Output of a DFT surrogate for real and hypothetical materials (not simulated directly):

| Compound | Space group | Case | Method | Remark | Transition level above valence band (+1/0) [eV] |
|---|---|---|---|---|---|
| rhombohedral ZnGa4As4S | #160 | Mn incorporated on the Ga sublattice | ML-DD-RSH-CAM | further charges may be stable | 0.01 |
| cubic Bi2O3 (bismuth oxide) | #206 | Cl incorporated on the O sublattice | ML-hybrid DFT (HSE06) | further charges may be stable | 2.77 |
| orthorhombic Na2SiP2 | #72 | antisite Si on the Na sublattice | ML-r2SCAN+rVV10 with HSE06 band edges | further charges may be stable | 1.24 |
| tetragonal Cu2MgSiTe4 | #121 | vanadium incorporated on the Cu sublattice | ML-hybrid DFT (HSE06) | further charges may be stable | 1.12 |
| monoclinic RbGaCr2O8 | #12 | H interstitial defect | ML-r2SCAN with HSE06 band edges | further charges may be stable | 2.23 |
| rhombohedral CdInAsS | #160 | Bi incorporated on the Cd sublattice | ML-hybrid DFT (HSE06) | further charges may be stable | 0.91 |
| La2MgCdTe5 | Cmc21 | Te vacancy | ML-DD-RSH-CAM | further charges may be stable | 1.17 |
| monoclinic Sr2InNbO6 | #7 | Sr self-interstitial | ML-r2SCAN with HSE06 band edges | further charges may be stable | 4.43 |
| monoclinic CdSbP | #5 | H interstitial defect | ML-DD-RSH-CAM | further charges may be stable | 0.66 |
| cubic Rb3Al3Si20 | #223 | P incorporated on the Si sublattice | ML-hybrid DFT (HSE06) | further charges may be stable | 1.01 |
| BaYLiTe3 | Cmcm | Y on Ba's site | ML-hybrid DFT (HSE06) | further charges may be stable | 1.58 |
| orthorhombic BiPO4 (bismuth phosphate) | #60 | antisite P on the Bi sublattice | ML-hybrid DFT (HSE06) | further charges may be stable | 1.73 |